Surrogate-model predictions

{"formula": "P4/mmm MnPd(110) on Fm-3m Ir2P(110)", "xc": "ML-predicted r2SCAN+rVV10", "work of separation W_sep [J/m^2]": 3.58}
{"formula": "film of SrS(100) on SnO2(110)", "xc": "ML-predicted r2SCAN+rVV10", "work of separation W_sep [J/m^2]": 1}